CuBe$_{2}$InS$_{4}$ (Pmn2$_{1}$, #31) / ML-r2SCAN / high-frequency dielectric constant 6.16
C$_{12}$H$_{17}$NO$_{4}$ (P$\bar{1}$, #2) / ML-r²SCAN and r²SCAN+rVV10 / high-frequency dielectric constant 2.69
Ca$_{2}$YWO$_{6}$ (C2/m, #12) / ML-HSE06 / high-frequency dielectric constant 4.21
NiSeO$_{4}$ (Cmcm, #63) / ML-r²SCAN+U and HSE06 / high-frequency dielectric constant 3.35
Sr$_{21}$B$_{6}$N$_{20}$ (Pm, #6) / ML-r²SCAN and HSE06 / high-frequency dielectric constant 4.46
CaTeS (P2/c, #13) / ML-r2SCAN / clamped-ion permittivity ε$_{∞}$ computed with the r2SCAN functional 10.4
BaSi$_{2}$S$_{5}$ (I$\bar{4}$2m, #121) / ML-HSE06 / high-frequency dielectric constant 4.25
Ca$_{11}$Ag$_{2}$Te$_{6}$Br$_{6}$Cl$_{6}$ (P3m1, #156) / ML-r2SCAN / clamped-ion permittivity ε$_{∞}$ computed with the r2SCAN functional 4.00
MgAl$_{3}$As$_{3}$Te (Pmc2$_{1}$, #26) / ML-r2SCAN / clamped-ion permittivity ε$_{∞}$ computed with the r2SCAN functional 7.45
Mg$_{2}$Be$_{8}$Zn$_{3}$As$_{6}$N$_{8}$ (P2$_{1}$, #4) / ML-r2SCAN / clamped-ion permittivity ε$_{∞}$ computed with the r2SCAN functional 8.3
C$_{14}$H$_{15}$NO$_{2}$ (Aea2, #41) / ML-r2SCAN / clamped-ion permittivity ε$_{∞}$ computed with the r2SCAN functional 2.82
Bi2MgTe4 (R-3m) / ML-r²SCAN and r²SCAN+rVV10 / high-frequency dielectric constant 16.1
BaHfSbMoS$_{7}$ (Pn$\bar{3}$m, #224) / ML-r²SCAN+rVV10 and PBEsol+U / high-frequency dielectric constant 10.6
LaLi$_{2}$BiO$_{2}$Se$_{2}$ (P4mm, #99) / ML-r2SCAN / high-frequency dielectric constant 7.46
Y$_{3}$InO$_{6}$ (R$\bar{3}$, #148) / ML-HSE06 / high-frequency dielectric constant 3.61
MgCa$_{2}$N$_{2}$ (P2$_{1}$/m, #11) / ML-r2SCAN / high-frequency dielectric constant 5.45